# Estimates from a network trained on simulations for real and hypothetical materials (not first-principles results)

Q: What does ML-r²SCAN+rVV10 give for amorphous Ge16Sb38Ag46 (remark: a learned potential made the glass)?
A: The Young's modulus is 43.7 GPa.